| compound | symmetry | method | electron effective mass [electron masses] |
|---|---|---|---|
| Ba3 O4 Zn1 | No. 51 | ML-HSE06 with spin-orbit coupling where it matters, over all directions | 0.63 |